Fe3ZnN (Pm-3m), iron–zinc anti-site defect pair, charge: 0 / ML-r2SCAN / formation energy of a close antisite pair: 1.39 eV
Ta2VO7 (C2), vanadium–tantalum anti-site defect pair, charge: 0 / ML-r2SCAN / formation energy of a close antisite pair: 0.45 eV
Rb2PbO3 (Cmc21), rubidium–lead anti-site defect pair, charge: 0 / ML-r2SCAN / formation energy of a close antisite pair: 2.49 eV
YNiC2 (Amm2), Ni and Y on each other's sites, charge: 0 / ML-r2SCAN / formation energy of a close antisite pair: 6.93 eV
DyH7CuN9 (C2/c), Dy and N on each other's sites, charge: 0 / ML-r2SCAN+rVV10 / formation energy of a close antisite pair: 5.47 eV
Cu2Co6Ga (Fmmm), gallium–copper anti-site defect pair, charge: 0 / ML-r2SCAN / formation energy of a close antisite pair: -0.07 eV
V3Ge (Pm-3n), Ge and V on each other's sites, charge: 0 / ML-r2SCAN / formation energy of a close antisite pair: 1.39 eV
Fe7Br9 (I4/mmm), Fe and Br on each other's sites, charge: 0 / ML-r2SCAN / formation energy of a close antisite pair: 3.31 eV
SrTiN2 (Pmmn), strontium–titanium anti-site defect pair, charge: 0 / ML-r2SCAN / formation energy of a close antisite pair: 4.00 eV
SrRhSi2 (Cmcm), Rh and Si on each other's sites, charge: 0 / ML-r2SCAN / formation energy of a close antisite pair: 0.86 eV
YIrBr6 (R-3), iridium–yttrium anti-site defect pair, charge: 0 / ML-r2SCAN / formation energy of a close antisite pair: 0.88 eV
Ga2V2C3 (C2/m), vanadium–gallium anti-site defect pair, charge: 0 / ML-r2SCAN / formation energy of a close antisite pair: 2.13 eV
Zr2CBi2 (R-3m), zirconium–bismuth anti-site defect pair, charge: 0 / ML-r2SCAN / formation energy of a close antisite pair: 4.11 eV
Ti6Al3VPt6 (Pm-3m), aluminum–platinum anti-site defect pair, charge: 0 / ML-r2SCAN / formation energy of a close antisite pair: 0.86 eV
Ca2FeAlPO3 (P4/nmm), aluminum–calcium anti-site defect pair, charge: 0 / ML-r2SCAN / formation energy of a close antisite pair: 4.35 eV
Ga2Cu5 (C2/m), Cu and Ga on each other's sites, charge: 0 / ML-r2SCAN / formation energy of a close antisite pair: 0.15 eV
MgMn2Ir6Pd12 (Pmm2), palladium–magnesium anti-site defect pair, charge: 0 / ML-r2SCAN+rVV10 / formation energy of a close antisite pair: 0.00 eV
Nb2Si (P-62m), silicon–niobium anti-site defect pair, charge: 0 / ML-r2SCAN / formation energy of a close antisite pair: 3.79 eV
SnSb3 (C2/m), Sn and Sb on each other's sites, charge: 0 / ML-r2SCAN+rVV10 / formation energy of a close antisite pair: 0.27 eV
NbRu2 (Immm), ruthenium–niobium anti-site defect pair, charge: 0 / ML-r2SCAN / formation energy of a close antisite pair: 0.37 eV
Ra2YCr3O8 (P4/mmm), radium–chromium anti-site defect pair, charge: 0 / ML-r2SCAN+U / formation energy of a close antisite pair: 5.13 eV
AgBi5S8 (C2/m), bismuth–silver anti-site defect pair, charge: 0 / ML-r2SCAN / formation energy of a close antisite pair: 0.44 eV
Nb2Tl2AsS12 (P21212), arsenic–sulfur anti-site defect pair, charge: 0 / ML-r2SCAN+rVV10 / formation energy of a close antisite pair: 1.57 eV
In2B3 (Fm-3), boron–indium anti-site defect pair, charge: 0 / ML-r2SCAN / formation energy of a close antisite pair: 3.78 eV